According to ML-r²SCAN, Ni3GaAl in C2/m has an E_form of -0.43 eV/atom. According to ML-r2SCAN+rVV10 with HSE06 band edges, CuPd(110) on monazite-structured LaPO4(001) has a Schottky barrier height for electrons of 3.66 eV. At the ML-HSE06 level, Sn-site In (In_Sn) in tetragonal ordered LaSn0.5Ge0.5P2 in I-4, #82 (remark: further charges may be stable) shows a (0/+1) donor level above the valence band of 0.22 eV. At the ML-r2SCAN+rVV10 level, SnGeSe2 in P21/c shows an estimated band-gap energy of 0.99 eV. According to ML-HSE06+SOC, a Cd0.625Zn0.375Se/Al0.5625In0.4375As heterostructure grown on GaP(001) (remark: this method failed a lab check) has a ΔE_v (Zn0.375Cd0.625Se relative to In0.4375Al0.5625As) of -0.61 eV. According to ML-r²SCAN, the (101) surface of Si5SnGe5C2 in C2/c has a specific surface energy of 1.23 J/m^2. According to ML-HSE06, triclinic La2Ta2P4O24WSe in P1, #1 has an estimated band-gap energy of 4.02 eV. At the ML-r²SCAN level, cubic Cu5Pt5B2 in F-43m, #216 shows an intraband plasma frequency of 3.73 eV. According to ML-r2SCAN with HSE06 band edges, interstitial Zn (Zn_i) in monoclinic Zn2Ge3O8 in C2/m, #12 (remark: further charges may be stable) has a (0/+1) donor level above the valence band of 4.17 eV. At the ML-r2SCAN+U level, monoclinic FeSO4·H2O in C2/c, #15 (for T = 300 K) shows an isotopically pure κ_ph of 2.26 W/(m K). According to ML-HSE06, tetragonal LuOCl (lutetium oxychloride) in P4/nmm, #129 has an optical permittivity ε_opt of 3.80. At the ML-r2SCAN+rVV10 level, amorphous (SiO2)0.693(P2O5)0.307 (remark: a learned potential made the glass) shows a mass per unit volume of 2.38 g/cm3. At the ML-r²SCAN level, NbSb on top of amorphous SiO2 (remark: a learned potential made the glass; this method failed a lab check) shows a metal gate effective work function of 4.48 eV. According to ML-HSE06, the (010) face of triclinic TiNiSi2O7 in P1, #1 (from the bulk band edges) has an ionization potential (IP) of 8.42 eV. According to ML-r2SCAN+rVV10, amorphous (ZnO)0.563(SnO2)0.24(Ga2O3)0.114(In2O3)0.084 (remark: a learned potential made the glass) has a mass per unit volume of 6.01 g/cm3. At the ML-HSE06+SOC level, a Ga0.4375Al0.5625Sb/GaSb0.125As0.875 heterostructure grown on InP(110) (remark: this method failed a lab check) shows a ΔE_c (GaAs0.875Sb0.125 relative to Al0.5625Ga0.4375Sb) of -0.65 eV. According to ML-r2SCAN+U, a neutral O vacancy in LaCo2AlO5 in P3c1 (O-rich) has an E_form of 5.30 eV. According to ML-r2SCAN+U, the (103) surface of Li3CuO4 in I-42m has a specific surface energy of 0.83 J/m^2. According to ML-r2SCAN with HSE06 band edges, N on O's site in Sr2ZnRhO6 in Fm-3m (remark: further charges may be stable) has a (-1/0) acceptor level above the valence band of 1.25 eV. According to ML-r²SCAN, crystalline TaN on amorphous SiO2 (remark: a learned potential made the glass) has an unrelaxed interfacial separation energy per unit area of 0.58 J/m^2. At the ML-r²SCAN level, hexagonal Ti3Ge2Zn3 in P-62m, #189 shows an E_form of -0.41 eV/atom. According to ML-r²SCAN, monoclinic CrMn2TiSc4Si4C2 in Cm, #8 has a B_0 of 120 GPa. At the ML-r²SCAN level, MgNi on top of amorphous HfO2, interfacial oxygen 7 nm⁻² (remark: a learned potential made the glass; this method failed a lab check) shows a metal gate effective work function of 3.82 eV. According to ML-r²SCAN, amorphous Fe58Co28Ti9Nb5 (at.%) (remark: a learned potential made the glass; the modulus is about 15% above a fully relaxed glass's) has an elastic modulus (E) of 147 GPa. According to ML-r2SCAN+rVV10 with HSE06 band edges, K(110) on SrHfO3(001) (orthorhombic perovskite structure) has a Schottky barrier height for electrons of 1.01 eV. At the ML-r2SCAN+U+rVV10 level, Fr2TlCrCl6 in Fm-3m shows an estimated band-gap energy of 2.47 eV. At the ML-r²SCAN level, TaIr/Ge(100) shows an interface energy E_int of 1.12 J/m^2. According to ML-r²SCAN, the (001) face of orthorhombic AlCoZnO4 in Imma, #74 has an ionization potential (IP) of 5.62 eV. According to ML-r²SCAN, MgCaSn2As4 in I-4 has an optical dielectric constant calculated with r2SCAN of 9.9. According to ML-r2SCAN+rVV10, the CoOI bilayer (remark: this method failed a lab check) has a W_sep of 0.282 J/m^2. At the ML-r²SCAN level, a neutral missing S atom (v_S) in monoclinic Ti4NiS8 in C2/m, #12 (S-rich chemical potentials) shows an E_form of 2.40 eV. At the ML-HSE06 level, orthorhombic AgZn2O4Bi in Pbca, #61 shows an E_form of -1.08 eV/atom.